Estimates, from a fitted model

ML-estimated Debye temperature θ_D [kelvins]:
CeOs2 intermetallic is 192
ordered K0.75Li0.25Pb is 123
tantalum molybdenum boride Ta0.08Mo0.92B2 is 763
Sn4Rh (I41/acd) is 248
BaCu2O2Se2Sn is 241
lutetium iron copper arsenide LuFe6CuAs5 is 326
Na15Tl2Ga3S13 is 252
EuGa3Ag intermetallic is 246